Properties predicted by machine learning for possibly hypothetical materials (not simulated directly):

ML-r²SCAN predicts that a neutral O vacancy in C16H24CoN6O12 [P-1] (O-rich) has a formation enthalpy of 2.95 eV.
ML-r²SCAN predicts that Zr7AgTe14 [P-3, No. 147] has a formation energy from the elements of -0.99 eV atom⁻¹.
ML-r²SCAN predicts that a largely disordered Lu3Pd/a-Al2O3 stack (remark: a learned potential made the glass) has an unrelaxed interfacial separation energy per unit area of 4.44 J m⁻².
ML-r²SCAN gives InTaC2 [Pna21] a formation energy from the elements of -0.02 eV atom⁻¹.
ML-r²SCAN+rVV10 predicts that CaYTe4PbAu [P4mm, No. 99] has a bulk modulus K of 47.6 GPa.
ML-HSE predicts that a (1-10)-oriented surface of BaMgO4 [P-1, No. 2] (from the bulk band edges) has an ionization energy of 5.08 eV.
ML-r²SCAN gives a ScFe2/AlGaAs2 (001) Schottky contact an energy per unit interface area of 0.70 J m⁻².
ML-r²SCAN+rVV10 predicts that a molybdenum disilicide (110) contact to single-layer gallium selenide has an unrelaxed separation energy per unit area of 0.56 J m⁻².
ML-HSE predicts that IrHo6O12 [P21/c, No. 14] has a formation energy from the elements of -3.10 eV atom⁻¹.
an ML model of the study of adsorption in HSE06 (starting from r²SCAN's structures) gives a (0001)-oriented surface of Pt7Sr3B2 [R-3m, No. 166] an adsorption energy E_ads of CO calculated with the HSE06 hybrid functional of -2.24 eV.
ML-r²SCAN predicts that Sr2CuF6 [Pba2] has an electron effective mass m* of 30 m_0.
ML-r²SCAN+U predicts that a (100)-oriented surface of Y2ZnO4 [Fd-3m, No. 227] has an ionization energy of 5.18 eV.
ML-r²SCAN gives a (0001)-oriented surface of MgHfSb2 [P-3m1, No. 164] a surface energy σ of 0.64 J m⁻².
ML-r²SCAN+rVV10 with HSE06 band edges predicts that YAg (110) [Pm-3m] on top of hafnium triselenide (001) [P21/m] (remark: this method failed a lab check) has an n-type Schottky barrier height of 0.01 eV.
ML-r²SCAN+rVV10 with HSE06 band edges predicts that interstitial Cl (Cl_i) in Ge2Cl3F [P-1, No. 2] (remark: further charges may be stable) has a transition level ε(0/-) measured from the VBM of 1.39 eV.
ML-r²SCAN+U and HSE06 predicts that Nb2Mn3La3O12 [Pnma, No. 62] has a static k value of 28.7.
ML-r²SCAN+rVV10 with HSE06 band edges gives O on N's site in Zn(N3)2 [P21/c] (remark: further charges may be stable) a transition level ε(+/0) measured from the VBM of 1.96 eV.
ML-r²SCAN predicts that the (100) surface of La3YS4 [C2/m] has a work function of 2.09 eV.
ML-r²SCAN+rVV10 gives a titanium diselenide contact to single-layer tungsten disulfide an unrelaxed separation energy per unit area of 0.28 J m⁻².
ML-r²SCAN+rVV10 predicts that a (001)-oriented surface of In6SiSnPdSe14 [P-1, No. 2] (from the bulk band edges) has an ionization energy of 5.70 eV.
ML-r²SCAN gives a neutral vacancy on the O sublattice (VO) in Lu2ZnO4 [Pnma, No. 62] (O-rich) a formation enthalpy of 5.03 eV.
ML-r²SCAN gives Ga3In3Mn6Sc4Mg4 [P-3, No. 147] a bulk modulus K of 65 GPa.
ML-r²SCAN+rVV10 predicts that In3H16C18I3Cl8 [Fddd, No. 70] has an electron effective mass m* of 1.08 m_0.
ML-r²SCAN gives Ba and Gd on each other's sites in Pd7Gd14Tb4Ba10O44 [I4/mmm, No. 139] (charge: 0) an energy required to interchange two atoms on nearby lattice sites of 1.62 eV.